Estimates, from a fitted model

Chapter 3 focuses on VNiPt, with an ML-estimated thermal conductivity of 17.7 W/(m K).